Machine-learning estimates:

an ML model of a dielectric-dependent hybrid+SOC run on LaInO3/Na0.5Ag0.5Nb0.25Sb0.75O3 on PbHfO3(001) (remark: this method failed a lab check) finished: valence band step from Na0.5Ag0.5Nb0.25Sb0.75O3 to LaInO3 = -0.20 eV
an ML model of a dielectric-dependent hybrid+SOC run on junction between β-AlGaO3 and β-(AlxGa1−x)2O3 (x = 0.75) grown on β-Ga2O3(001) (remark: this method failed a lab check) finished: valence band step from β-Al1.5Ga0.5O3 to β-AlGaO3 = 0.17 eV
an ML model of a dielectric-dependent hybrid+SOC run on junction between LaAlO3 and NaxAg1−xTaO3 (x = 0.5) grown on SrZr0.75Ge0.25O3(001) (remark: this method failed a lab check) finished: valence band step from Na0.5Ag0.5TaO3 to LaAlO3 = -0.29 eV
an ML model of a dielectric-dependent hybrid+SOC run on junction between LaGaO3 and CaxPb1−xSnO3 (x = 0.5) grown on BiAlO3(001) (remark: this method failed a lab check) finished: valence band step from Ca0.5Pb0.5SnO3 to LaGaO3 = -1.03 eV
an ML model of a dielectric-dependent hybrid+SOC run on junction between β-Al0.25In0.25Ga1.5O3 and β-AlGaO3 grown on β-Al0.25In0.25Ga1.5O3(010) (remark: this method failed a lab check) finished: valence band step from β-AlGaO3 to β-Al0.25In0.25Ga1.5O3 = 0.01 eV
an ML model of a dielectric-dependent hybrid+SOC run on junction between β-(InxGa1−x)2O3 (x = 0.125) and β-Al1.25In0.5Ga0.25O3 grown on β-Ga2O3(−201) (remark: this method failed a lab check) finished: valence band step from β-Al1.25In0.5Ga0.25O3 to β-In0.25Ga1.75O3 = 0.05 eV
an ML model of a dielectric-dependent hybrid+SOC run on junction between KTaO3 and AgTaO3 grown on BaSnO3(001) (remark: this method failed a lab check) finished: valence band step from AgTaO3 to KTaO3 = -0.39 eV
an ML model of a dielectric-dependent hybrid+SOC run on β-Al0.5In0.5GaO3/β-In0.25Ga1.75O3 on β-Al0.25Ga1.75O3(010) (remark: this method failed a lab check) finished: valence band step from β-In0.25Ga1.75O3 to β-Al0.5In0.5GaO3 = 0.26 eV
an ML model of a dielectric-dependent hybrid+SOC run on junction between BiGaO3 and Ca0.5Pb0.5Sn0.75Ge0.25O3 grown on SrTiO3(001) (remark: this method failed a lab check) finished: valence band step from Ca0.5Pb0.5Sn0.75Ge0.25O3 to BiGaO3 = 0.13 eV
an ML model of a dielectric-dependent hybrid+SOC run on junction between AgSbO3 and LaGaO3 grown on LSAT(001) (remark: this method failed a lab check) finished: valence band step from LaGaO3 to AgSbO3 = 0.81 eV
an ML model of a dielectric-dependent hybrid+SOC run on junction between SrxCa1−xSnO3 (x = 0.5) and BaZrxSn1−xO3 (x = 0.75) grown on Ba0.5Sr0.5Hf0.5Sn0.5O3(001) (remark: this method failed a lab check) finished: valence band step from BaZr0.75Sn0.25O3 to Sr0.5Ca0.5SnO3 = -0.22 eV
an ML model of a dielectric-dependent hybrid+SOC run on junction between β-AlGaO3 and β-Al0.5In0.25Ga1.25O3 grown on β-AlIn0.25Ga0.75O3(−201) (remark: this method failed a lab check) finished: valence band step from β-Al0.5In0.25Ga1.25O3 to β-AlGaO3 = -0.37 eV
an ML model of a dielectric-dependent hybrid+SOC run on junction between β-Al1.25In0.5Ga0.25O3 and β-Al0.25In0.25Ga1.5O3 grown on β-AlGaO3(010) (remark: this method failed a lab check) finished: valence band step from β-Al0.25In0.25Ga1.5O3 to β-Al1.25In0.5Ga0.25O3 = -0.13 eV
an ML model of a dielectric-dependent hybrid+SOC run on junction between SrZrO3 and PbSnxTi1−xO3 (x = 0.5) grown on KTaO3(001) (remark: this method failed a lab check) finished: valence band step from PbSn0.5Ti0.5O3 to SrZrO3 = -1.28 eV
an ML model of a dielectric-dependent hybrid+SOC run on junction between LaAlxSc1−xO3 (x = 0.25) and CaSnO3 grown on PbSnO3(001) (remark: this method failed a lab check) finished: valence band step from CaSnO3 to LaAl0.25Sc0.75O3 = 0.68 eV
an ML model of a dielectric-dependent hybrid+SOC run on junction between KxNa1−xTaO3 (x = 0.5) and NaNbO3 grown on CaTiO3(001) (remark: this method failed a lab check) finished: valence band step from NaNbO3 to K0.5Na0.5TaO3 = -0.03 eV